formula & symmetry & theory & remark & result \\
\hline
Cu (111)/SnSe2 monolayer contact & - & ML-r²SCAN+rVV10 & - & unrelaxed work of separation 1.80 J/m² \\
Cs2As2BrClF6 & P-1, triclinic & ML-DFT-r2SCAN & - & estimated band gap 4.59 eV \\
RuAl(110) on Nb-ended Nb2AlC(0001) (211 MAX structure) & - & ML-r²SCAN+rVV10 & this method failed a lab check & work of separation 5.19 J/m² \\
monolayer phosphorene on CoSi2(111) & - & ML-r²SCAN+rVV10 & - & unrelaxed work of separation 1.28 J/m² \\
RhCrBi2O6 & R3, rhombohedral & ML-r²SCAN+U & - & bulk modulus 147 GPa \\
SrBi2Ta2O9 (110) [Cmc2_1]/GdScO3 (001) [Pnma] heterostructure & - & ML-r²SCAN+rVV10 with HSE06 band edges & 4f levels left out & valence offset (film less substrate) -0.53 eV \\
Co9Cr6Mg5 & C2/c, monoclinic & ML-DFT-r2SCAN & - & plasma frequency 1.76 eV \\
Ti(NO3)4 & P-1 & ML-DFT-r2SCAN & - & electronic permittivity 2.85 \\